# Predictions of a model fitted to DFT for materials that may not exist (not calculations)

With ML-r²SCAN+rVV10, we obtain for Au2SbTeSe2 (Imm2) an E-modulus of 33.8 GPa.
Calculations on Ba5Pd3 (C2/m) with ML-DFT (r2SCAN) yield an E-modulus of 23.4 GPa.
With ML-DFT (r2SCAN), we obtain for BaPt2Ga2 (P21/c) an E-modulus of 67 GPa.
Calculations on Ba3Sr3Ag4 (Amm2) with ML-DFT (r2SCAN) yield an E-modulus of 25.6 GPa.
With ML-DFT (PBEsol), we obtain for Ti2AlN (P63/mmc) an E-modulus of 309 GPa.
With ML-DFT (r2SCAN), we obtain for Ca5Mg8Zn2In6 (Pmc21) an E-modulus of 61 GPa.
With ML-r²SCAN+rVV10, we obtain for KRbS (P21/m) an E-modulus of 23.0 GPa.
With ML-r²SCAN+rVV10, we obtain for MgInGaS4 (I-4) an E-modulus of 52 GPa.